Estimates, from a fitted model

For each compound: ML-estimated formation enthalpy [eV atom⁻¹]; ML-estimated Debye temperature [K]; ML-estimated shear modulus [GPa]
AgTe₂ -0.05 167 15.6
FeN₀.₆₈₂₅P₀.₂₂₇₅ -0.36 584 125
KYO₂ -3.09 463 55
SrMg(CO₃)₂ -2.43 492 40.4
V₀.₈₄La₀.₁₆O₂ -2.69 445 43.6
Al₄CS₄ -1.10 466 35.1
Y₅NO₁₀ -3.37 485 64
KTlBr₂ -1.42 129 7.4